{"compound": "two-layer Nb3SiTe6 slab", "method": "ML-r2SCAN+rVV10", "remark": "this method failed a lab check", "work of separation W_sep [J/m²]": 0.360}
{"compound": "two-layer NbTe2I2 slab", "method": "ML-r2SCAN+rVV10", "remark": "this method failed a lab check", "work of separation W_sep [J/m²]": 0.238}
{"compound": "bilayer AsS2", "method": "ML-r2SCAN+rVV10", "remark": "this method failed a lab check", "work of separation W_sep [J/m²]": 0.286}
{"compound": "bilayer HfITe", "method": "ML-r2SCAN+rVV10", "remark": "this method failed a lab check", "work of separation W_sep [J/m²]": 0.292}
{"compound": "two-layer NiPO3F slab", "method": "ML-r2SCAN+rVV10", "remark": "this method failed a lab check", "work of separation W_sep [J/m²]": 0.290}
{"compound": "bilayer CuTe", "method": "ML-r2SCAN+rVV10", "remark": "this method failed a lab check", "work of separation W_sep [J/m²]": 0.344}
{"compound": "two-layer Cd3In2S6 slab", "method": "ML-r2SCAN+rVV10", "remark": "this method failed a lab check", "work of separation W_sep [J/m²]": 0.435}
{"compound": "bilayer ScO(OH)", "method": "ML-r2SCAN+rVV10", "remark": "this method failed a lab check", "work of separation W_sep [J/m²]": 0.713}
{"compound": "bilayer ZrBr3", "method": "ML-r2SCAN+rVV10", "remark": "this method failed a lab check", "work of separation W_sep [J/m²]": 0.207}
{"compound": "bilayer ZrTe3", "method": "ML-r2SCAN+rVV10", "remark": "this method failed a lab check", "work of separation W_sep [J/m²]": 0.376}
{"compound": "3R-PdS2 bilayer", "method": "ML-r2SCAN+rVV10", "remark": "this method failed a lab check", "work of separation W_sep [J/m²]": 0.400}
{"compound": "bilayer SbReSe4", "method": "ML-r2SCAN+rVV10", "remark": "this method failed a lab check", "work of separation W_sep [J/m²]": 0.329}